# Surrogate-model predictions

Task: estimate the ML-HSE06+SOC result for the interface of Al0.375Ga0.625As0.6875P0.3125 with Al0.75Ga0.25As0.9375P0.0625, (001) orientation, at the in-plane lattice constant of InP (remark: this method failed a lab check).
Answer: conduction band offset ΔEc (positive if lower in Al0.375Ga0.625As0.6875P0.3125) 0.04 eV

Task: estimate the ML-HSE06+SOC result for the interface of AlAs0.875Sb0.125 with In0.125Ga0.875As0.6875P0.3125, (110) orientation, at the in-plane lattice constant of AlP0.375Sb0.625 (remark: this method failed a lab check).
Answer: conduction band offset ΔEc (positive if lower in AlAs0.875Sb0.125) -0.64 eV